Approximate values: calculated results with some random noise added.

The approximate DFT (r2SCAN) E_rel (lowest found at r = 4.33 Å, q = +2, zero at the nearest pair) for Si on Ge's site next to a vacancy of O in rutile GeO2 (P42/mnm) is about 0.1 eV.
If you need the relative energy E_rel on a lattice site in the 1st atomic plane of Ge (main interface site taken as zero) for the Si0.5Ge0.5/Ge(001) heterojunction with an interfacial Ge or Si atom replaced by B (impurity sheet density 1.55×10¹⁴ cm⁻²) (remark: the alloy is an ordered stand-in), approximate DFT (r2SCAN) gives 0.0 eV.
For monoclinic tantalum oxynitride (100)/trigonal CaZn2As2(0001), approximate r2SCAN+rVV10 with HSE06 band edges gives the band offset CBM(film) − CBM(substrate) as -0.8 eV.
System: P migration by the interstitial mechanism in WSe2 (P63/mmc, bulk 2H, charge 0, unpaired electrons: 1); functional: approximate hybrid DFT (HSE06); E_m in the (0 0 1) plane: about 1.51 eV.
For a nearest-neighbor N_O–F_i pair in bixbyite In2O3 (Ia-3, cubic) (remark: N_O–F_i(0) can rearrange into a lower defect; the host may rearrange around N_O–F_i(0); N_O–F_i can rearrange into a lower defect; F_i can rearrange into a lower defect), the E_b (positive = bound) for neutral pair from neutral constituents at the approximate hybrid DFT (HSE06) level of theory is 1.01 eV.
System: W migration by the vacancy mechanism in Ni (Fm-3m, fcc, on Ni's site, paired with a vacancy of Ni); functional: approximate DFT (r2SCAN); E_bind of the vacancy-impurity complex (attractive if > 0): 0.05 eV.
Applied to interstitial oxygen at the interface of Si0.5Ge0.5 grown on (111)-oriented silicon (impurity sheet density 0.65×10¹⁴ cm⁻²) (remark: the alloy is an ordered stand-in), approximate DFT (r2SCAN) gives the segregation energy relative to bulk silicon as -0.33 eV.
The E_b (positive = bound) for Va_Cu^{0} + Va_Cu^{0} ⇌ (Va_Cu–Va_Cu)^{0} that approximate hybrid DFT (HSE06) assigns to a nearest-neighbor Va_Cu–Va_Cu pair in cuprite (Cu2O) (remark: the host may rearrange around v_Cu(0)) is about 0.1 eV.
Estimated maximum E_saddle among steps that move the dopant for Va_Si-mediated Se_Si diffusion in 3C-SiC (charge state 0, unpaired electrons: 2) (remark: In r2SCAN the search met a form with two or more host atoms on other elements' sites, 1.6 eV under the path's top) (approximate DFT (r2SCAN)): 0.31 eV.
We report the approximate r2SCAN (VASP, relaxed, k points: 3) electron Schottky barrier shift Δφ_Bn for an amorphous Ti0.50(Si,Ge)0.50 contact to Si0.5Ge0.5 with Ge replaced by S in the film (site 8 of wide sample 3, neighbors: 4 Ti, 2 Ge) as about 0.11 eV.
Note on a nearest-neighbor Mg_In–Mo_In pair in bixbyite In2O3 (Ia-3, cubic): E_b (positive = bound) for Mg_In^{-} + Mo_In^{2+} ⇌ (Mg_In–Mo_In)^{+} with approximate hybrid DFT (HSE06) is about 0.8 eV.
The approximate HSE06+SOC result for the segregation energy relative to the bulk of B for Si in plane 1 (site 2, with 2 Ti and 3 Si as neighbours) at a contact of amorphous Ti0.50Si0.50 on Si, sample 16 is -0.49 eV.
Note on interstitial F at the In0.5Al0.5P/In0.5Ga0.5P(001) interface (impurity sheet density 1.55×10¹⁴ cm⁻²): impurity segregation energy (interface minus bulk In0.5Ga0.5P) with approximate DFT (r2SCAN) is about -0.63 eV.
Modelling C2/c SrSiO3(10-1) on P-4m2 HgCdTe2(100) [zincblende (110)] with approximate r2SCAN+rVV10, one finds that the separation work is 0.9 J m-2.
Going by approximate HSE06+SOC, the electron Schottky barrier shift Δφ_Bn for B_Ge at the a-Ti0.62(Si,Ge)0.38/Si0.5Ge0.5 interface (layer 1, site 4, neighbors: 5 Ti + 1 Ge + 1 Si, sample 4) should be 0.1 eV.
